Estimates, from a fitted model

For each compound: ML-estimated work function [eV]; ML-estimated bulk modulus [GPa]; ML-estimated atomic volume Ω [Å³]; ML-estimated Debye temperature [K]
CsK2Gd2MnCl11 is 4.16 22.1 28.9 190
CH6NSn0.75Ru0.25Cl3 is 4.84 12.8 14.15 220
CeO6 is 5.51 27.3 15.42 260
Zn0.2Sn1.8N2 is 4.77 111 15.15 390
Ti6CdH8N10O2 is 4.64 86 9.79 480
EuNi4 is 3.90 124 14.22 310
Pr4S3Br6 is 4.48 39.1 28.5 200
Al3O28 is 5.90 14.7 14.13 320
rhombohedral Sb2SeO2 (R-3m) is 4.99 65 17.98 260
Co0.2Ru0.8 is 5.03 287 13.15 500
Eu2HfS4 is 3.71 66 23.9 260
cubic ZrN0.6264O0.2436 (Fm-3m) is 3.01 219 12.56 490
TiGa2 is 4.23 108 15.83 430
Nd2Y4Cu2O11 is 4.49 142 13.21 430
H5AuCBr3N2 is 5.08 11.2 16.51 150
Sb6MoSe11 is 5.12 32.7 26.2 180